{"compound": "YScO3/NaTa0.5Sb0.5O3 on SrTiO3(001)", "method": "an ML model of a dielectric-dependent hybrid + SOC", "remark": "this method failed a lab check", "CBO (NaTa₀.₅Sb₀.₅O₃ − YScO₃) [eV]": -2.0}
{"compound": "KₓAg₁₋ₓSbO₃ (x = 0.5)/SrHfₓTi₁₋ₓO₃ (x = 0.25) heterostructure, strained to YSc₀.₂₅In₀.₇₅O₃ (001)", "method": "an ML model of a dielectric-dependent hybrid + SOC", "remark": "this method failed a lab check", "CBO (SrHf₀.₂₅Ti₀.₇₅O₃ − K₀.₅Ag₀.₅SbO₃) [eV]": 2.2}
{"compound": "KNbₓSb₁₋ₓO₃ (x = 0.75)/SrSnO₃ heterostructure, strained to SrZr₀.₅Hf₀.₅O₃ (001)", "method": "an ML model of a dielectric-dependent hybrid + SOC", "remark": "this method failed a lab check", "CBO (SrSnO₃ − KNb₀.₇₅Sb₀.₂₅O₃) [eV]": 0.5}
{"compound": "β-Al0.5In0.5GaO3/β-Al0.25Ga1.75O3 on β-Al0.75Ga1.25O3(001)", "method": "an ML model of a dielectric-dependent hybrid + SOC", "remark": "this method failed a lab check", "CBO (β-Al₀.₂₅Ga₁.₇₅O₃ − β-Al₀.₅In₀.₅GaO₃) [eV]": 0.3}
{"compound": "K0.5Ag0.5Nb0.5Sb0.5O3/SrHf0.25Ti0.75O3 on NdScO3(001)", "method": "an ML model of a dielectric-dependent hybrid + SOC", "remark": "this method failed a lab check", "CBO (SrHf₀.₂₅Ti₀.₇₅O₃ − K₀.₅Ag₀.₅Nb₀.₅Sb₀.₅O₃) [eV]": -0.3}
{"compound": "SrZrₓTi₁₋ₓO₃ (x = 0.5)/BiInO₃ heterostructure, strained to BaSn₀.₅Ge₀.₅O₃ (001)", "method": "an ML model of a dielectric-dependent hybrid + SOC", "remark": "this method failed a lab check", "CBO (BiInO₃ − SrZr₀.₅Ti₀.₅O₃) [eV]": 0.0}
{"compound": "PbHfO₃/SrHfO₃ heterostructure, strained to SrTiO₃ (001)", "method": "an ML model of a dielectric-dependent hybrid + SOC", "remark": "this method failed a lab check", "CBO (SrHfO₃ − PbHfO₃) [eV]": 1.9}
{"compound": "β-(InₓGa₁₋ₓ)₂O₃ (x = 0.25)/β-(AlₓGa₁₋ₓ)₂O₃ (x = 0.625) heterostructure, strained to β-Al₀.₂₅Ga₁.₇₅O₃ (010)", "method": "an ML model of a dielectric-dependent hybrid + SOC", "remark": "this method failed a lab check", "CBO (β-Al₁.₂₅Ga₀.₇₅O₃ − β-In₀.₅Ga₁.₅O₃) [eV]": 1.8}
{"compound": "KNbO₃/SrZrO₃ heterostructure, strained to SrTiO₃ (001)", "method": "an ML model of a dielectric-dependent hybrid + SOC", "remark": "this method failed a lab check", "CBO (SrZrO₃ − KNbO₃) [eV]": 2.6}
{"compound": "SrZrO₃/KNbO₃ heterostructure, strained to BaZrO₃ (001)", "method": "an ML model of a dielectric-dependent hybrid + SOC", "remark": "this method failed a lab check", "CBO (KNbO₃ − SrZrO₃) [eV]": -2.5}
{"compound": "CaTiO₃/KTaO₃ heterostructure, strained to NaTa₀.₅Sb₀.₅O₃ (001)", "method": "an ML model of a dielectric-dependent hybrid + SOC", "remark": "this method failed a lab check", "CBO (KTaO₃ − CaTiO₃) [eV]": -0.3}
{"compound": "LaAlₓLu₁₋ₓO₃ (x = 0.5)/BaSnO₃ heterostructure, strained to PrScO₃ (001)", "method": "an ML model of a dielectric-dependent hybrid + SOC", "remark": "this method failed a lab check", "CBO (BaSnO₃ − LaAl₀.₅Lu₀.₅O₃) [eV]": -3.8}